Estimated by a model fitted to DFT

cubic In2O3, defect pair of the N interstitial and S replacing O by surrogate HSE06 → E_bind ((S_O-N_i)[+] from S_O[0] + N_i[+], energy cost of separating the pair) 0.42 eV
alpha-Al2O3 (R-3c), Li on Al's site next to interstitial H by ML-predicted HSE06 → E_bind (neutral defects, energy cost of separating the pair) 6.26 eV
HfO2 (Pca21), defect pair of W replacing Hf and As replacing O by ML-predicted HSE06 → E_bind (neutral defects, energy cost of separating the pair) 2.25 eV
β-Ga2O3 (C2/m), defect pair of the Fe interstitial and Mo replacing Ga by estimated HSE06 → E_bind ((Mo_Ga-Fe_i)[0] from Mo_Ga[0] + Fe_i[0], energy cost of separating the pair) 0.22 eV
alpha-quartz SiO2 (P3221), defect pair of P replacing Si and Cd replacing Si by ML-predicted HSE06 → E_bind ((Cd_Si-P_Si)[+] from Cd_Si[0] + P_Si[+], energy cost of separating the pair) 0.85 eV
diamond-cubic Ge (Fd-3m), defect pair of the Na interstitial and a Te substitutional by ML-predicted HSE06 → E_bind (E_F at the CBM, energy cost of separating the pair) 0.13 eV
zinc-blende Si0.5Ge0.5 (F-43m), defect pair of the Na interstitial and In replacing Ge, an ordered alloy by ML-HSE06 → E_bind (E_F at the CBM, energy cost of separating the pair) 0.51 eV
3C-SiC, Ta_i migration, charge state +3 by ML-estimated r2SCAN → migration barrier 2.07 eV
wurtzite AlN (P63mc), defect pair of the H interstitial and In replacing Al by surrogate HSE06 → E_bind ((In_Al-H_i)[-] from In_Al[0] + H_i[-], energy cost of separating the pair) 0.19 eV
bixbyite Y2O3, Co_i migration, charge state +2 by ML-estimated r2SCAN → migration barrier 1.07 eV
2H-WSe2 (P63/mmc), Mg on W's site next to P on Se's site by ML-HSE06 → E_bind (neutral defects, energy cost of separating the pair) 0.76 eV
diamond cubic Si (Fd-3m), As on Si's site next to interstitial Fe by surrogate HSE06 → E_bind ((As_Si-Fe_i)[+] from As_Si[+] + Fe_i[0], energy cost of separating the pair) -0.01 eV
zircon-type HfSiO4, vacancy-mediated P diffusion on the O sublattice, charge state +1 by ML-HSE06 → migration barrier 2.47 eV
cubic AlAs, defect pair of the H interstitial and Ti replacing Al by surrogate HSE06 → E_bind ((Ti_Al-H_i)[-] from Ti_Al[0] + H_i[-], energy cost of separating the pair) 0.34 eV
rhombohedral LaAlO3, defect pair of Sc replacing Al and As replacing O by estimated HSE06 (remark: shallow levels aren't counted) → (3+/+) charge transition level above the VBM 1.74 eV
wurtzite ZnO (P63mc), defect pair of Y replacing Zn and F replacing O by surrogate HSE06 → E_bind (neutral defects, energy cost of separating the pair) -0.54 eV
cubic Sc2O3 (Ia-3), Al on Sc's site next to a vacancy of O by surrogate HSE06 → E_bind ((Al_Sc-V_O)[2-] from Al_Sc[-] + V_O[-], energy cost of separating the pair) 0.17 eV
wurtzite BeO, defect pair of the Cu interstitial and Br replacing O by ML-estimated HSE06 → E_bind ((Br_O-Cu_i)[-] from Br_O[0] + Cu_i[-], energy cost of separating the pair) 1.93 eV
ZrN (Fm-3m), Pd migration by the vacancy mechanism, rock-salt, on N's site, paired with a vacancy of N by ML-estimated r2SCAN → migration barrier 3.56 eV
rutile GeO2 (P42/mnm), Sb on Ge's site next to interstitial Li by ML-HSE06 → E_bind (E_F at the VBM, energy cost of separating the pair) -0.36 eV
ZB InP, defect pair of Sr replacing In and F replacing P by ML-predicted HSE06 (remark: shallow levels aren't counted) → acceptor ionization energy (0/-) 1.25 eV
monoclinic ZrO2, defect pair of interstitial O and Cd replacing Zr by ML-predicted HSE06 → E_bind ((Cd_Zr-O_i)[2+] from Cd_Zr[0] + O_i[2+], energy cost of separating the pair) 0.92 eV
zinc-blende GaSb, Ru_i migration, charge state 0 by ML-estimated r2SCAN → migration barrier 0.82 eV
wurtzite GaN, defect pair of interstitial N and Zr replacing Ga by ML-estimated HSE06 (remark: shallow levels aren't counted) → (2+/+) charge transition level above the VBM 0.91 eV
CuAu-I ordered In0.5Ga0.5As, defect pair of Zn replacing In and Sc replacing In, an ordered alloy by surrogate HSE06 → E_bind (E_F at midgap, energy cost of separating the pair) -0.03 eV
zircon-type ZrSiO4, defect pair of Li replacing Si and La replacing Si by estimated HSE06 → E_bind ((La_Si-Li_Si)[0] from La_Si[0] + Li_Si[0], energy cost of separating the pair) 1.63 eV
rutile SnO2 (P42/mnm), defect pair of Hf replacing Sn and As replacing Sn by ML-estimated HSE06 (remark: shallow levels aren't counted) → (+/-) charge transition level above the VBM 2.76 eV
hexagonal La2O3 (P-3m1), defect pair of Si replacing La and Mn replacing La by ML-predicted HSE06 → E_bind ((Mn_La-Si_La)[3+] from Mn_La[2+] + Si_La[+], energy cost of separating the pair) 0.38 eV
Cu2O (Pn-3m), La on Cu's site next to La on Cu's site by ML-HSE06 → E_bind ((La_Cu-La_Cu)[3+] from La_Cu[+] + La_Cu[2+], energy cost of separating the pair) -0.6 eV
orthorhombic YF3, B_i migration, charge state -1 by surrogate HSE06 → migration barrier 1.15 eV
ordered Hf0.5Zr0.5O2 (Pc), defect pair of Li replacing Zr and La replacing Hf, an ordered alloy by ML-HSE06 → E_bind ((La_Hf-Li_Zr)[-] from La_Hf[-] + Li_Zr[0], energy cost of separating the pair) 1.02 eV
β-Si3N4 (P63/m), defect pair of Ti replacing Si and Sc replacing Si by surrogate HSE06 → E_bind (neutral defects, energy cost of separating the pair) 0.17 eV